# Values estimated by a neural network for possibly hypothetical materials

The (110) surface plane of Au3 Hg2 Si1 Te3 [Cmc2_1] was studied in ML-r2SCAN, where its vacuum work function equals 4.82 eV. Within ML-r2SCAN, the (100) surface plane of Hf5 Mn1 Sn2 [I4/mcm] is found to have a r2SCAN-calculated hydrogen adsorption energy ΔE_H of -1.18 eV. A neutral carbon vacancy in C1 K1 O2 [Cm] (C-rich) was studied in ML-r2SCAN, where its E_form equals 3.69 eV. Within ML-HSE06+SOC, Ga8SbAs7 [F-43m] is found to have a CBM effective mass of 0.062 mₑ.